Estimates, from a fitted model

# ML-estimated average volume per atom [Å^3]; ML-estimated Young modulus [GPa]; ML-estimated highest phonon frequency [cm⁻¹]; ML-estimated total thermal conductivity [W/(m K)]; ML-estimated bulk modulus K [GPa]
Na₂FeF₅ (Pnma) | 12.9 59 598 2.94 42.7
Ag₂NaMoF₆ | 14.2 37.8 565 0.83 45.6
HoGaCu₂ | 16.4 105 207 25.4 97
CoV | 12.2 187 236 37.2 199
LuCl₃O₁₂ | 13.5 36.6 1237 1.99 31.8
KTiC₂ClO₄ | 16.5 42.4 1505 2.08 28.6
MnPt₂ | 14.7 242 215 51 202
Fe₀.₉Co₀.₁F₂ | 12.1 88 525 3.36 98
Hg₂LiInB₄O₁₀ (P2₁/c) | 11.3 90 1408 2.07 90
CdH4O6S2N4 | 11.1 31.2 2981 1.12 23.3
SPH10C4Cl2O | 12.2 11.4 2981 1.60 9.4
Cs2CuTeCl2O4 | 23 26.8 830 1.18 21.6
MnNbPb | 18.6 121 237 4.38 109
Fe₂NiMo₄O₁₂ | 11.3 140 827 3.68 139
GdSi₂Rh₃ (P6/mmm) | 15.8 234 396 21.7 176
Na₃BiZn₃P₃O₁₅ | 12.1 90 1102 1.96 74
KLaCdC₆N₆ | 20 20.7 2015 2.01 19.3
BaNdYO₄ | 16.3 147 600 1.80 113
Sr5V3S6O7 (Pmmn) | 18.7 62 826 1.55 50
Ca2TeO | 23 68 431 3.91 58
Tl₈Sb₂₁P₁₉Fe₄Se₆₈ | 27 31.6 396 0.71 27.6
YbH₃C₃S₂Br₂ | 18.0 22.7 2861 2.11 15.3
Rb₂MnSe₂H₁₂O₁₄ | 11.8 25.3 2649 1.06 23.0
RbAl₃Se₅ | 28 31.5 439 1.18 20.8
PrZn₀.₉₈Ru₀.₀₂ | 25 61 132 10.2 50
KCoGe₃O₈ | 13.9 83 907 3.15 68
Cu₃AuSe₂ | 17.6 49.4 240 0.65 75
AsCI | 31 15.6 1394 3.89 10.3
Ca5Ge3B | 25 77 514 1.81 52
Li₃PrO₂ | 13.3 85 549 15.0 59
Li₂MgSnS₄ | 22 42.8 413 4.38 39.0
Ti₆Be₂Ir | 14.9 170 481 13.7 136